ML estimates for materials that may not exist.

According to ML-r2SCAN shifted to the HSE06 gap, Al2BaSb2O7 (R32, no. 155) has a refractive index at 589 nm (across c) of 1.89.

At the ML-r2SCAN+U shifted to the HSE06 gap level, Sc3GaMn2O8 (R-3m, no. 166) shows a refractive index at 589 nm (across c) of 2.01.

According to ML-r2SCAN shifted to the HSE06 gap, GaTlTeO6 (P-31c, no. 163) has a refractive index at 589 nm (across c) of 2.20.

According to ML-r2SCAN+rVV10 shifted to the HSE06 gap, NaTlCdF6 (P312) has a refractive index at 589 nm (across c) of 1.55.

At the ML-r2SCAN shifted to the HSE06 gap level, AlPa4Y3Ge4O24 (I-42m, no. 121) shows a refractive index at 589 nm (across c) of 2.01.

According to ML-r2SCAN shifted to the HSE06 gap + spin-orbit coupling, BiCa2Ba2PO (I4mm, no. 107) has a refractive index at 589 nm (across c) of 3.12.

At the ML-r2SCAN shifted to the HSE06 gap level, Zn4Tm8Ra5Se21 (I4/m, no. 87) shows a refractive index at 589 nm (across c) of 2.72.

According to ML-r2SCAN shifted to the HSE06 gap, ZnScAlO4 (R3m) has a refractive index at 589 nm (across c) of 1.89.

According to ML-r2SCAN shifted to the HSE06 gap, UAg6S6 (R-3m, no. 166) has a refractive index at 589 nm (across c) of 3.22.

At the ML-r2SCAN shifted to the HSE06 gap level, PuSnF5 (P4/mmm, no. 123) shows a refractive index at 589 nm (across c) of 1.70.

According to ML-r2SCAN shifted to the HSE06 gap, CaTi(AsO4)2 (P-3) has a refractive index at 589 nm (across c) of 1.93.

According to ML-r2SCAN shifted to the HSE06 gap + spin-orbit coupling, Aurivillius-phase Nb2Bi2BaO9 has a refractive index at 589 nm (across c) of 2.52.